At the ML-DFT-HSE06 level, ordered Sc0.8In0.2N (space group #87) shows a predicted E_gap of 1.9 eV. At the ML-r2SCAN+rVV10 level, Si-terminated Mo3Si(110) (A15 type) covered by Cr(110) (remark: this method failed a lab check) shows an interfacial work of separation of 4.0 J/m². According to ML-DFT-HSE06, tantalum niobium thallium oxide (TaNb2Tl3O9) (space group #99) has an electronic contribution to the dielectric constant of 5.3. At the ML-DFT-HSE06 level, Cs2Ag2USe4 (space group C2/m) shows a predicted E_gap of 1.9 eV. According to ML-r2SCAN with HSE06's shift, a-Si23.5Hf8.7Lu1.3O66.4 (remark: a learned potential made the glass; this method failed a lab check) has a predicted Tauc bandgap E_g of 6.3 eV. At the ML-RPBE level, the (211) surface plane of Ir2InGa2 intermetallic (space group #127) shows a RPBE-calculated hydrogen adsorption energy ΔE_H* of -0.4 eV. At the ML-r2SCAN+rVV10 level, mercury beryllium magnesium telluride (Hg2BeMgTe4) (space group #111) (temperature: 300) shows an isotopically pure average lattice thermal conductivity at room temperature (r2SCAN, BTE) of 1.2 W/(m·K). At the ML-DFT-r2SCAN level, manganese titanium nitride (MnTiN2) (space group #122) shows an optical dielectric constant calculated with r2SCAN of 9.